Q: What does ML-r²SCAN give for La2Ti9SbRh3S23 [#11] (remark: without LO-TO splitting)?
A: The highest-frequency Γ mode without LO–TO splitting is 416 cm⁻¹.

Task: estimate the ML-r²SCAN with HSE06 band edges result for I on O's site in BaBe2Si2O7 [P63/mmc] (remark: further charges may be stable).
Answer: charge-state transition level (0/+1) referenced to the VBM 5.0 eV

Task: estimate the ML-GGA-PBEsol result for Y5Sc5Zn8Rh12 intermetallic [#123].
Answer: room-temperature resistivity 21 uOhm cm

Q: What does ML-r²SCAN+rVV10 give for a (10-11) slab of Sn7Hf4S2F28 [#149]?
A: The surface energy γ is 0.3 J/m^2.

Q: What does ML-r²SCAN give for amorphous Y68Ta32 oxide (remark: a learned potential made the glass)?
A: The static relative permittivity is 20.

Task: estimate the ML-GW (G0W0@r²SCAN) result for SO3 [#146].
Answer: predicted band gap Eg 9.6 eV

Task: estimate the ML-r²SCAN result for Al3NbO6 [Amm2].
Answer: average electron effective mass 1.9 m₀

Q: What does ML-HSE06 with spin–orbit coupling give for the AlGaSb (6.25% Al)/AlGaSb (93.75% Al) heterojunction on a (001) GaAs substrate (remark: this method failed a lab check)?
A: The conduction band offset Ec(Al0.9375Ga0.0625Sb) − Ec(Al0.0625Ga0.9375Sb) is -0.2 eV.

Q: What does ML-HSE06 with spin–orbit coupling give for In0.375Ga0.625As/In0.3125Al0.6875N on GaN(0001) (remark: this method failed a lab check)?
A: The conduction band offset Ec(In0.3125Al0.6875N) − Ec(In0.375Ga0.625As) is 0.4 eV.

Q: What does ML-r²SCAN give for Ca3Hf6Ti3WN16 [R-3m]?
A: The average electron effective mass is 0.6 m₀.

Q: What does ML-r²SCAN+rVV10 give for amorphous lanthanum aluminum oxynitride (Al/(La+Al) = 0.08, N/(N+O) = 0.5) (remark: a learned potential made the glass)?
A: The formation energy E_f is -2.4 eV per atom.

Task: estimate the ML-r²SCAN result for Ag4Au5Ga intermetallic [#2].
Answer: shear modulus G 23 GPa

Task: estimate the ML-r²SCAN with HSE06 band edges result for substitutional Ba on the K site in benitoite-type MgKP3O9 (in the growth limit that most favours this defect) (remark: further charges may be stable).
Answer: formation energy (EF = Eg/2) 0.5 eV

Task: estimate the ML-r²SCAN result for CdZn4Se5 [I-4].
Answer: E_f -0.8 eV per atom

Q: What does ML-HSE06 give for Mn11Nb4O21 (manganese niobium oxide) [#165]?
A: The predicted band gap Eg is 3.1 eV.

Task: estimate the ML-r²SCAN+U+rVV10 and HSE06 result for Tl2WCl6 (thallium tungsten chloride) [#12].
Answer: ε_inf 4.2

Task: estimate the ML-HSE06 result for amorphous Ge25S75 (remark: a learned potential made the glass).
Answer: predicted bandgap energy with band tails omitted 3.2 eV

Q: What does ML-r²SCAN give for a (011) slab of RbTlTe (rubidium thallium telluride) [#62]?
A: The VBM depth below vacuum is 3.6 eV.

Task: estimate the ML model of a dielectric-dependent hybrid with spin–orbit coupling result for the SrZrO3/PbHf0.75Ti0.25O3 heterojunction on a (001) SrTiO3 substrate (remark: this method failed a lab check).
Answer: conduction band offset Ec(PbHf0.75Ti0.25O3) − Ec(SrZrO3) -1.4 eV

Task: estimate the ML-r²SCAN result for SrLa2N2 (strontium lanthanum nitride) [#71].
Answer: plasma frequency 2.8 eV

Q: What does ML-r²SCAN give for a-Ta0.6Al0.4O2.1 (remark: a learned potential made the glass)?
A: The static relative permittivity is 13.

Task: estimate the ML-r²SCAN+rVV10 with HSE06 band edges result for substitutional Br on the Se site in K3NbSe4 (potassium niobium selenide) [#62] (in the growth limit that most favours this defect) (remark: further charges may be stable).
Answer: formation energy (EF = Eg/2) 0.9 eV

Task: estimate the ML-r²SCAN+U result for the (100) surface of Rb4PuF10 [C2/m].
Answer: VBM depth below vacuum 6.6 eV

Task: estimate the ML model of a dielectric-dependent hybrid with spin–orbit coupling result for the β-Al0.75In0.25GaO3/β-(Al0.75Ga0.25)2O3 heterojunction on a (010) β-Ga2O3 substrate (remark: this method failed a lab check).
Answer: valence band offset Ev(β-Al0.75In0.25GaO3) − Ev(β-Al1.5Ga0.5O3) 0.1 eV

Task: estimate the ML-r²SCAN+rVV10 with HSE06 band edges result for P63/m Nb3Te4(11-20) on Pn-3m SiC2N4(111) (remark: this method failed a lab check).
Answer: Ec − EF at the interface 3.1 eV

Task: estimate the ML-r²SCAN result for a neutral O vacancy in Mg2VO4Cl [Pbcm] (O-rich).
Answer: energy of formation 5.4 eV

Q: What does ML-r²SCAN+rVV10 with HSE06 band edges give for Zr3GeO8(001) deposited on cubic CdS(110)?
A: The valence band offset Ev(Zr3GeO8) − Ev(CdS) is -2.0 eV.

Task: estimate the ML-HSE06 result for RbCePtTe3 (rubidium cerium platinum telluride) [#63].
Answer: predicted band gap Eg 0.0 eV

Q: What does ML-r²SCAN give for PtSi deposited on Ge(001)?
A: The interfacial energy σ is 0.7 J/m^2.

Q: What does ML-HSE06 give for NaGa5O8 (sodium gallium oxide) [#212]?
A: The E_f is -1.9 eV per atom.

Q: What does ML-r²SCAN with HSE06 band edges give for substitutional I on the S site in RbNi2S3 (rubidium nickel sulfide) [#166] (remark: further charges may be stable)?
A: The charge-state transition level (-1/0) referenced to the VBM is 1.7 eV.

Q: What does ML-r²SCAN+rVV10 give for a (2-1-13) slab of Te3S3 [#148]?
A: The surface energy γ is 0.2 J/m^2.